# Predictions of a model fitted to DFT (not calculations)

Formula & Space group & Theory & Result \\
\hline
Rh8BiTe2 & Cm & ML-r2SCAN meta-GGA & plasma frequency 2.67 eV \\
Li3Ag6In & P21/m & ML-r2SCAN meta-GGA & plasma frequency 5.60 eV \\
hexagonal In3Ti2Hf3 & P63/mcm & ML-r2SCAN meta-GGA & plasma frequency 1.88 eV \\
rhombohedral Te3P3Pd2 & R3m & ML-r2SCAN+rVV10, from the Fermi surface & average plasma frequency ωp 3.47 eV \\